* CrO3 [P21/c], at 300 K: ML-r2SCAN frequency below which phonons contribute 90% of κ$_{L}$ 378 cm^-1
* SrAl2O4 [P63], Mg on Al's site, in the growth that favours it most: ML-r²SCAN with HSE06 band edges (remark: further charges may be stable) formation energy at the VBM for charge state -1 3.71 eV
* C$_{3}$H$_{5}$CuOSe$_{2}$ [P2$_{1}$/c]: ML-r²SCAN+rVV10 energy spacing of the two uppermost valence bands 0.001 eV
* CSeO [P2$_{1}$/m], (11$\bar{1}$) surface plane, from the bulk band edges: ML-HSE06 conduction band minimum below the vacuum level 3.09 eV
* Rb$_{4}$Sb$_{2}$Se$_{9}$ [C2/c]: ML-r²SCAN+rVV10 shifted to the HSE06 gap photon energy at which the direct absorption coefficient reaches 1 μm⁻¹ 2.26 eV
* InSnFe$_{3}$ intermetallic [P$\bar{3}$1m]: ML-r²SCAN+rVV10 speed of sound (longitudinal) 4.36 km s⁻¹
* iron scandium titanium oxide FeSc$_{2}$TiO$_{6}$ [P1]: ML-r²SCAN+U vibrational free energy F$_{vib}$ at T = 600 K -35 meV per atom
* silver indium aluminum oxide Ag$_{8}$InAl$_{7}$O$_{16}$ [P1]: ML-r2SCAN energy spacing of the two uppermost valence bands 0.042 eV